Estimates, from a fitted model

For each compound: ML-estimated volume per atom [Å³]; ML-estimated hardness [gigapascals]
Cs$_{2}$NaNdO$_{6}$Sc$_{2}$ = 16.48 5.7
AlB$_{2}$Pd$_{3}$ = 11.71 8.8
Pr$_{2}$GeS$_{5}$ = 22.8 3.47
CoH$_{10}$C$_{4}$S$_{2}$Cl$_{2}$ [P2$_{1}$/c] = 11.78 1.28
FeAl$_{2}$Te = 18.26 3.55
C$_{0.02}$Ge$_{0.98}$O = 15.87 3.74
Cd$_{2}$Sb$_{5}$Pb$_{5}$F = 28.9 1.59
LaScI$_{4}$ = 35.9 1.19